# Output of a DFT surrogate for materials that may not exist

orthorhombic Sn3RaBa2Te3O3 (Pnma, #62), (210) surface; ML-r²SCAN+rVV10; ionization energy 4.07 eV